Estimates for ideal, clean interfaces

When a Ca(111) coating on zircon-type YVO4(110) is calculated with ML-estimated r2SCAN+rVV10 (remark: this method failed a lab check: a work of adhesion's change between two substrates), the separation work is 1.36 J m-2.
When Fm-3m Rh(100) on P63mc BeO(10-10) is calculated with ML-estimated r2SCAN+rVV10 (remark: this method failed a lab check: work of separation), the ideal work of separation (W_sep) is 1.36 J m-2.
We ran ML-estimated r2SCAN+rVV10 on P42/mnm TaO2(100) on Pm-3m Ti3AlC(100) and found that its ideal work of separation (W_sep) is 2.13 J m-2.
We ran ML-estimated r2SCAN+rVV10 on I4/mcm Zr2Si(101) on P4/mbm Ta3B2(110) and found that its ideal work of separation (W_sep) is 4.6 J m-2.
When Fd-3m TiW(110) [bcc (110)] on Pmmn Ag3Sn(001) is calculated with ML-estimated r2SCAN+rVV10, the ideal work of separation (W_sep) is 2.94 J m-2.
We ran ML-estimated r2SCAN+rVV10 on Pm-3m YPt3(110) on Pm-3m SrTiO3(100) (remark: this method failed a lab check: work of separation) and found that its ideal work of separation (W_sep) is 1.9 J m-2.
We ran ML-estimated r2SCAN+rVV10 on Fm-3m Pb(111) on P-31m Ta2N(10-10) and found that its ideal work of separation (W_sep) is 2.19 J m-2.
When P63/mmc Ti(0001) on Pm-3m ScRh3(100) is calculated with ML-estimated r2SCAN+rVV10, the ideal work of separation (W_sep) is 6.41 J m-2.
We ran ML-estimated r2SCAN+rVV10 on P4/mmm BaNb4O6(001) on Fd-3m Ge(111) (remark: this method failed a lab check: work of separation) and found that its ideal work of separation (W_sep) is 1.15 J m-2.
When a Cu(001) coating on rhombohedral perovskite-type LaAlO3(10−14) is calculated with ML-estimated r2SCAN+rVV10 (remark: this method failed a lab check: a work of adhesion's change between two substrates), the separation work is 1.22 J m-2.
We ran ML-estimated r2SCAN+rVV10 on Pm-3m TmTl(110) on P-6m2 WN(0001) and found that its ideal work of separation (W_sep) is 4.05 J m-2.
We ran ML-estimated r2SCAN+rVV10 on P4/mmm FePt(101) on P63/mmc Mg(10-11) and found that its ideal work of separation (W_sep) is 2.83 J m-2.
We ran ML-estimated r2SCAN+rVV10 on Im-3m Li(111) on P4/mmm TiAl(001) and found that its ideal work of separation (W_sep) is 2.28 J m-2.
When F-43m Li2AgSb(110) on P21/c La2SiO5(010) is calculated with ML-estimated r2SCAN+rVV10, the ideal work of separation (W_sep) is 1.14 J m-2.
When Fd-3m LaRh2(110) on F-43m LuNiSb(110) is calculated with ML-estimated r2SCAN+rVV10 (remark: this method failed a lab check: work of separation), the ideal work of separation (W_sep) is 2.6 J m-2.
When Pm-3m ScPt3(111) on Fm-3m Ni(111) is calculated with ML-estimated r2SCAN+rVV10, the ideal work of separation (W_sep) is 3.92 J m-2.